Rough figures, taken from calculations and perturbed at random

We ran approximate HSE06 on P on Ge's site next to a vacancy of O in alpha-quartz GeO2 (P3121) (remark: the host may rearrange around P_Ge(-1)) and found that its complex binding energy for P_Ge^- + Vac_O^0 → (P_Ge–Vac_O)^- (> 0 is attractive) is -0.41 eV. We ran approximate HSE06 on the vacancy-oxygen pair (Vac_Mo–O_S) in 2H-MoS2 (P63/mmc, #194) and found that its complex binding energy for O_S^0 + Vac_Mo^0 → (O_S–Vac_Mo)^0 (> 0 is attractive) is 0.71 eV. We ran approximate HSE06 on the magnesium-fluorine pair (Mg_Al–F_O) in sapphire (Al2O3) and found that its donor level (+/0) above Ev is 0.44 eV. When diffusion of interstitial hafnium in rutile SnO2 (charge state +4) is calculated with approximate r2SCAN, the migration barrier along [0 0 1] is 1.74 eV. We ran approximate HSE06 on the hydrogen-chlorine pair (H_i–Cl_C) in 4H-SiC and found that its complex binding energy for Cl_C^2+ + H_i^- → (Cl_C–H_i)^+ (> 0 is attractive) is 2.06 eV. When Si on Hf's site next to W on Hf's site in monoclinic HfO2 (P21/c) is calculated with approximate HSE06, the complex binding energy for Si_Hf^0 + W_Hf^0 → (Si_Hf–W_Hf)^0 (> 0 is attractive) is -0.33 eV. When the tungsten-aluminum pair (W_Hf–Al_Zr) in ordered Hf0.5Zr0.5O2 (Pc, #7) (alloy in an ordered configuration) is calculated with approximate HSE06, the double donor level (2+/+) below Ec is 4.52 eV. When the zirconium-carbon pair (Zr_Si–C_O) in α-quartz SiO2 is calculated with approximate HSE06, the complex binding energy for C_O^0 + Zr_Si^0 → (C_O–Zr_Si)^0 (> 0 is attractive) is -0.44 eV.